Machine-learning estimates, not calculations

ML-r2SCAN+rVV10 gives Ir(110) on top of PdGa(110) an interface separation energy of 4.64 J m⁻².